Estimates, from a fitted model

For each compound: ML-estimated lattice constant a [Å]; ML-estimated Young's modulus [GPa]; ML-estimated isotropic shear modulus [GPa]; ML-estimated mean atomic volume [Å³]
PHg [#221]: 4.42 58 22.2 22.2
BaSrZn2Sn0.5Ge1.5 [#164]: 4.56 72 30.4 27.0
OsBi6SrI12 [#148]: 11.5 22.0 8.5 39.9
Cu3RhSGa3 [R3m]: 5.20 118 44.0 14.65
Zr0.99Hf0.01SSe [P-3m1]: 3.73 60 24.8 23.8
TaGaPb2O6 [#160]: 5.49 149 58 13.10
Ba0.49Y0.51FeO2.9 [#221]: 3.92 201 79 12.19
Mg0.0111Zn0.9889S [F-43m]: 5.46 86 32.3 19.83
Au7Ni2 [#189]: 4.71 107 37.0 15.55
GaBiSm [#189]: 6.5 79 30.9 26.2
RbMn2Ge2 [#139]: 4.25 61 25.9 22.6
FeAlCe3S7 [#173]: 10.1 74 28.2 22.0
TaTl0.0045Cu0.0255S2 [#194]: 3.42 82 33.2 19.38
SrZn4DyS7 [P31c]: 7.9 80 30.5 21.2
HfCoGa [P-62c]: 6.9 197 75 15.39
CuSr2RbO5 [#123]: 5.15 77 29.7 15.97
Ca13B6H8N12 [#176]: 6.05 80 31.7 13.63
Ni4Sb10.98Sn1.02 [#204]: 8.6 110 41.6 22.4
Mn3RhTa2 [#194]: 4.78 260 102 13.99
YMgSn [P-62m]: 6.30 97 39.7 25.2
Ca0.32Sr0.68Co1.93As2 [#139]: 3.98 101 40.3 17.91
B6Rh12Y [#166]: 8.7 247 91 12.24
Sn3Mg5Rb2 [#139]: 4.93 39.5 16.8 30.3
EuAuSi [#187]: 4.39 93 37.0 22.2
N2Zr [#227]: 5.00 419 173 10.13
MnSiB2Ru4 [#140]: 6.6 307 125 11.48
Hg4Ni4Zr3 [#121]: 7.4 132 47.5 17.10
LaSi4Pt4 [#86]: 7.8 166 60 16.96
La3B2Cl3O6 [#176]: 7.9 92 35.5 15.78
BiScCl [#216]: 5.44 43.7 16.5 26.8
Ho2O2In [#127]: 4.70 102 40.9 18.63
Rh2Al3Ce [#191]: 6.3 168 63 17.39